Machine-learning estimates, not calculations

La (0001) [P6_3/mmc]/Zr2InN (10-10) [P6_3/mmc] by ML-estimated r2SCAN+rVV10 → work of interfacial separation 1.74 J m-2
P63/mmc Pr(0001) on I4/mcm Ta5Si3(110) by ML-estimated r2SCAN+rVV10 → work of interfacial separation 3.08 J m-2
P63/mmc AuSn(10-10) on P-3m1 HfTe2(0001) by ML-estimated r2SCAN+rVV10 → work of interfacial separation 0.44 J m-2
Ca (111)/B-terminated ScB2 (11−21) interface by ML-estimated r2SCAN+rVV10 (remark: this method has passed no lab check, and failed one on pairs that react) → work of separation (WoS) 2.64 J m-2
Rb2S (111) [Fm-3m]/InSb (111)A [F-43m] by ML-estimated r2SCAN+rVV10 → work of interfacial separation 0.39 J m-2
Ti2AlC (0001) [P6_3/mmc]/MnTe (10-12) [P6_3/mmc] by ML-estimated r2SCAN+rVV10 (remark: this method failed a lab check: work of separation) → work of interfacial separation 2.49 J m-2
NbN (10-12) [P-6m2]/CuAlO2 (10-10) [P6_3/mmc] by ML-estimated r2SCAN+rVV10 (remark: this method failed a lab check: work of separation) → work of interfacial separation 2.31 J m-2
YP (100) [Fm-3m]/KZnF3 (100) [Pm-3m] by ML-estimated r2SCAN+rVV10 (remark: this method failed a lab check: work of separation) → work of interfacial separation 1.24 J m-2
ThN (100) [Fm-3m]/Pd7Se4 (010) [P2_12_12] by ML-estimated r2SCAN+rVV10 → work of interfacial separation 3.18 J m-2
P4/mbm Ta3B2(100) on Pnnm Ti2Se(010) by ML-estimated r2SCAN+rVV10 → work of interfacial separation 3.83 J m-2
BaS (100) [Fm-3m]/CaF2 (111) [Fm-3m] by ML-estimated r2SCAN+rVV10 → work of interfacial separation 0.39 J m-2
BAs (111)B [F-43m]/MgAl2C2 (0001) [P-3m1] by ML-estimated r2SCAN+rVV10 → work of interfacial separation 2.42 J m-2